Machine-learning estimates, not calculations

## Ti<sub>2</sub>GaN (0001) on top of B<sub>6</sub>O (10-11)
estimated r²SCAN+rVV10 results
remark: this method failed a lab check: work of separation
work of separation W<sub>sep</sub>: 5.43 J m-2

## Mo (110) on top of CuAlSe<sub>2</sub> (110)
estimated r²SCAN+rVV10 results
remark: this method failed a lab check: work of separation
work of separation W<sub>sep</sub>: 2.35 J m-2

## Yb (100) on top of Bi<sub>2</sub>Se<sub>3</sub>O<sub>10</sub> (110)
estimated r²SCAN+rVV10 results
remark: this method failed a lab check: work of separation
work of separation W<sub>sep</sub>: 2.02 J m-2

## ZrSi<sub>2</sub> (021) on top of fcc Co (100)
estimated r²SCAN+rVV10 results
work of separation W<sub>sep</sub>: 3.92 J m-2

## WC (10-10) on top of AlTi<sub>4</sub>N<sub>3</sub> (0001)
estimated r²SCAN+rVV10 results
work of separation W<sub>sep</sub>: 6.43 J m-2

## Ca<sub>2</sub>Ge (001) on top of CaWO<sub>4</sub> (001)
estimated r²SCAN+rVV10 results
work of separation W<sub>sep</sub>: 0.94 J m-2

## Pb (001)–Bi<sub>2</sub>O<sub>3</sub> (010) interface
estimated r²SCAN+rVV10 results
remark: this method failed a lab check: a work of adhesion's change between two substrates
work of separation W<sub>sep</sub>: 0.41 J m-2

## Pd (111) on top of LuRh<sub>2</sub> (110)
estimated r²SCAN+rVV10 results
work of separation W<sub>sep</sub>: 4.11 J m-2

## YSi (111) on top of Co<sub>2</sub>FeGa (111)
estimated r²SCAN+rVV10 results
work of separation W<sub>sep</sub>: 3.56 J m-2

## P63/mmc Ti(0001) on P63/mmc Li3P(0001)
estimated r²SCAN+rVV10 results
remark: this method failed a lab check: work of separation
work of separation W<sub>sep</sub>: 1.57 J m-2

## WSi<sub>2</sub> (110) on top of Bi<sub>4</sub>Te<sub>3</sub> (10-14)
estimated r²SCAN+rVV10 results
remark: this method failed a lab check: work of separation
work of separation W<sub>sep</sub>: 1.5 J m-2

## NbGa<sub>3</sub> (112) on top of CoGa (110)
estimated r²SCAN+rVV10 results
work of separation W<sub>sep</sub>: 2.63 J m-2

## ZrW<sub>2</sub> (110) on top of Mg<sub>3</sub>Nb<sub>6</sub>O<sub>11</sub> (11-20)
estimated r²SCAN+rVV10 results
remark: this method failed a lab check: work of separation
work of separation W<sub>sep</sub>: 3.06 J m-2

## Rh (111)–CaWO<sub>4</sub> (001) interface
estimated r²SCAN+rVV10 results
remark: this method failed a lab check: a work of adhesion's change between two substrates
work of separation W<sub>sep</sub>: 0.81 J m-2

## Au (111) on top of TaC (100)
estimated r²SCAN+rVV10 results
work of separation W<sub>sep</sub>: 1.75 J m-2

## RhTe (10-11) on top of NbAs (101)
estimated r²SCAN+rVV10 results
work of separation W<sub>sep</sub>: 2.25 J m-2

## Cd (0001)–Ca-terminated CaZrO<sub>3</sub> (010) interface
estimated r²SCAN+rVV10 results
remark: this method failed a lab check: a work of adhesion's change between two substrates
work of separation W<sub>sep</sub>: 0.71 J m-2

## hexagonal CdS (0001)B on top of RbHoSe<sub>2</sub> (0001)
estimated r²SCAN+rVV10 results
work of separation W<sub>sep</sub>: 0.57 J m-2

## P63/mmc Zr2InN(10-10) on Pm-3m LiTl(100)
estimated r²SCAN+rVV10 results
work of separation W<sub>sep</sub>: 1.23 J m-2

## Nb<sub>2</sub>C (100) on top of Ag<sub>2</sub>SiO<sub>3</sub> (010)
estimated r²SCAN+rVV10 results
remark: this method failed a lab check: work of separation
work of separation W<sub>sep</sub>: 3.16 J m-2

## Mo<sub>3</sub>Al<sub>2</sub>C (110) on top of GaAs (110)
estimated r²SCAN+rVV10 results
remark: this method failed a lab check: work of separation
work of separation W<sub>sep</sub>: 1.98 J m-2

## In (101)–LiGaO<sub>2</sub> (100) interface
estimated r²SCAN+rVV10 results
remark: this method failed a lab check: a work of adhesion's change between two substrates
work of separation W<sub>sep</sub>: 1.25 J m-2

## HfSiS (001) on top of Sm<sub>2</sub>O<sub>2</sub>Te (102)
estimated r²SCAN+rVV10 results
remark: this method failed a lab check: work of separation
work of separation W<sub>sep</sub>: 0.51 J m-2

## ScB<sub>2</sub> (0001) on top of LaRu<sub>2</sub> (100)
estimated r²SCAN+rVV10 results
work of separation W<sub>sep</sub>: 5.09 J m-2

## LaCuO<sub>3</sub> (01-12) on top of Pt (100)
estimated r²SCAN+rVV10 results
work of separation W<sub>sep</sub>: 3.07 J m-2

## Li (110)–Al-terminated Ti<sub>2</sub>AlN (0001) interface
estimated r²SCAN+rVV10 results
remark: this method has passed no lab check, and failed one on pairs that react
work of separation W<sub>sep</sub>: 1.82 J m-2

## P4/mmm TiAlN2(110) [rock salt (100)] on I4/m Nb4N5(100)
estimated r²SCAN+rVV10 results
work of separation W<sub>sep</sub>: 1.79 J m-2

## Sn (110) on top of LaSe (100)
estimated r²SCAN+rVV10 results
work of separation W<sub>sep</sub>: 1.25 J m-2

## Cu (111) on top of NbP (101)
estimated r²SCAN+rVV10 results
work of separation W<sub>sep</sub>: 3 J m-2

## I41/amd TiO2(112) on Fm-3m BaTe(100)
estimated r²SCAN+rVV10 results
work of separation W<sub>sep</sub>: 0.45 J m-2

## Sb<sub>2</sub>Te (0001) on top of Sr<sub>2</sub>NBr (10-14)
estimated r²SCAN+rVV10 results
remark: this method failed a lab check: work of separation
work of separation W<sub>sep</sub>: 0.5 J m-2

## Nb<sub>3</sub>B<sub>2</sub> (111) on top of IrO<sub>2</sub> (101)
estimated r²SCAN+rVV10 results
work of separation W<sub>sep</sub>: 5.03 J m-2